Machine-learning estimates, not calculations

{"compound": "ZrO2", "space_group": "P42/nmc", "system": "As migration by the interstitial mechanism, tetragonal, charge +5", "method": "ML-r²SCAN", "migration barrier [eV]": 2.82}
{"compound": "silicon carbide", "space_group": "P63mc", "system": "migration of the arsenic interstitial, 4H, singly positive", "method": "surrogate r²SCAN", "migration barrier [eV]": 2.28}
{"compound": "disilicon dinitride oxide", "space_group": "Cmc21", "system": "chlorine–vacancy pair moving on the nitrogen sublattice, orthorhombic, singly negative", "method": "ML-predicted HSE", "migration barrier [eV]": 4.96}
{"compound": "Sc2O3", "space_group": "Ia-3", "system": "S migration by the interstitial mechanism, bixbyite, charge 0", "method": "surrogate r²SCAN", "migration barrier [eV]": 1.34}
{"compound": "alumina", "space_group": "R-3c", "system": "migration of the chromium interstitial, corundum, net charge 0", "method": "ML-estimated HSE", "migration barrier [eV]": 2.92}
{"compound": "germanium", "space_group": "Fd-3m", "system": "migration of the carbon interstitial, diamond-cubic, doubly positive", "method": "ML-estimated HSE", "migration barrier [eV]": 0.75}
{"compound": "hafnium silicate", "space_group": "I41/amd", "system": "migration of the arsenic interstitial, zircon-type, net charge +5", "method": "ML-r²SCAN", "migration barrier [eV]": 1.49}
{"compound": "beryllium oxide", "space_group": "P63mc", "system": "tantalum–vacancy pair moving on the beryllium sublattice, wurtzite, singly positive", "method": "estimated r²SCAN", "migration barrier [eV]": 2.75}
{"compound": "gallium arsenide", "space_group": "F-43m", "system": "iron–vacancy pair moving on the gallium sublattice, zinc-blende, net charge -5", "method": "ML-predicted r²SCAN", "migration barrier [eV]": 1.85}
{"compound": "InGaZnO4", "space_group": "P2/m", "system": "As migration by the interstitial mechanism, ordered crystalline, charge +5", "method": "ML-r²SCAN", "migration barrier [eV]": 1.93}
{"compound": "calcium fluoride", "space_group": "Fm-3m", "system": "sulfur–vacancy pair moving on the fluorine sublattice, fluorite-type, net charge 0", "method": "ML-estimated r²SCAN", "migration barrier [eV]": 1.76}
{"compound": "indium phosphide", "space_group": "F-43m", "system": "migration of the lutetium interstitial, zinc-blende, singly positive", "method": "ML-estimated r²SCAN", "migration barrier [eV]": 1.29}
{"compound": "zinc selenide", "space_group": "F-43m", "system": "migration of the hafnium interstitial, zinc-blende, net charge 0", "method": "estimated HSE", "migration barrier [eV]": 1.27}
{"compound": "AlAs", "space_group": "F-43m", "system": "vanadium migration by the interstitial mechanism, zinc-blende, charge +3", "method": "ML-predicted HSE", "migration barrier [eV]": 1.57}
{"compound": "lanthanum oxide", "space_group": "P-3m1", "system": "migration of the lutetium interstitial, hexagonal, triply positive", "method": "surrogate r²SCAN", "migration barrier [eV]": 1.59}
{"compound": "gallium phosphide", "space_group": "F-43m", "system": "migration of the nickel interstitial, zinc-blende, singly positive", "method": "ML-estimated r²SCAN", "migration barrier [eV]": 0.39}